Estimates, from a fitted model

# ML-estimated atomic volume [Å³]; ML-estimated compression modulus [GPa]; ML-estimated Debye temperature θ_D [kelvin]
H3C3ClN2: 11.49 10.4 257
B3Te3N5: 16.38 35.3 266
Zr3GeP7Se19: 26.5 20.4 178
LuFe5: 14.09 126 352
TbInLi2: 20.8 44.2 256
EuGe(PO4)2: 12.18 76 473
Mg0.3Cd2.7P2: 22.3 64 236
ErScGe2O7: 12.73 149 467
KTiCl3: 25.0 20.9 225
KH3C2O3: 11.27 17.5 320
As2CoS2O4F12 (P-1, triclinic): 14.67 13.4 195
SrMnF4: 14.83 67 356
Zr5Ni9P7: 13.39 176 454
Mo3AsN (I4/mcm, tetragonal): 13.25 263 397
BaGe2Cs0.12K1.88: 35.6 19.3 176
KHWO4: 14.90 25.3 228